crystal, symmetry, system, functional, remark, result
Al3AsS3, Pc, "(111) surface, from the bulk band edges", ML-r²SCAN+rVV10, -, ionisation energy 6.25 eV
monoclinic Sr2Ti3FeP5N9O2, P21, -, ML-r2SCAN, -, predicted band gap Eg 0.33 eV
"Ba3Nb2O8(01-15)/RbLuO2(0001) interface, coincidence cell 2", -, -, ML-r²SCAN+rVV10, this method failed a lab check, work of interfacial separation 0.30 J/m^2
amorphous Ga9Si5Se60Te26, -, -, ML-r²SCAN+D3, a learned potential made the glass, predicted energy gap excluding band tails 1.17 eV
trigonal Y2Sn3GeN6, P-31m, -, ML-r2SCAN, -, ΔEf -0.47 eV atom⁻¹
IrNb in contact with amorphous ZrO2, -, -, ML-r2SCAN, a learned potential made the glass, unrelaxed interfacial separation energy per unit area 3.49 J/m^2
orthorhombic LuReB4 (lutetium rhenium boride), Cmmm, -, ML-HSE06, -, predicted band gap Eg 0.00 eV
MoNi4/InAlAs2(001) contact, -, -, ML-r²SCAN with HSE06 band edges, this method failed a lab check, electron barrier height 0.64 eV